Surrogate-model predictions

According to ML-estimated r2SCAN+rVV10, Ti (10-10) on a PdCu3 (100) substrate has a work of interfacial separation of 4.17 J/m^2.